Estimates for ideal, clean interfaces

According to surrogate r2SCAN+rVV10, the Nb3Sn(110)/Mo3B2(110) interface has a work of separation (WoS) of 6.24 J/m2.
According to surrogate r2SCAN+rVV10, P-6m2 TaN(10-10) on P63/mmc MoTe2(0001) (remark: this method failed a lab check: work of separation) has a work of separation (WoS) of 0.54 J/m2.
According to surrogate r2SCAN+rVV10, the RbDyO2(10-14)/Ba2ZnBi2(010) interface has a work of separation (WoS) of 0.58 J/m2.
At the surrogate r2SCAN+rVV10 level, the Ti3Al(0001)/ScAl3N4(010) [wurtzite (11-20)] interface (remark: this method failed a lab check: work of separation) shows a work of separation (WoS) of 2.57 J/m2.
According to surrogate r2SCAN+rVV10, P4/mbm YB4(100) on Im-3m Fe(110) has a work of separation (WoS) of 2.64 J/m2.
At the surrogate r2SCAN+rVV10 level, the Ti3AlN(110)/Cr(100) interface shows a work of separation (WoS) of 3.85 J/m2.
At the surrogate r2SCAN+rVV10 level, the AlTi4N3(0001)/Li2Se(110) interface (remark: this method failed a lab check: work of separation) shows a work of separation (WoS) of 1.55 J/m2.
According to surrogate r2SCAN+rVV10, the ZrSe2(0001)/AgScSe2(0001) interface has a work of separation (WoS) of 0.65 J/m2.
At the surrogate r2SCAN+rVV10 level, the Mo3B2(201)/hexagonal Co(0001) interface shows a work of separation (WoS) of 4.74 J/m2.
At the surrogate r2SCAN+rVV10 level, the Nb3B2(110)/rhombohedral Ga2O3(0001) interface (remark: this method failed a lab check: work of separation) shows a work of separation (WoS) of 2.74 J/m2.
At the surrogate r2SCAN+rVV10 level, P63/mmc Zn(0001) on Fd-3m YNi2(111) shows a work of separation (WoS) of 3.17 J/m2.
According to surrogate r2SCAN+rVV10, the MoN(10-11)/ZrTe5(021) interface has a work of separation (WoS) of 1.43 J/m2.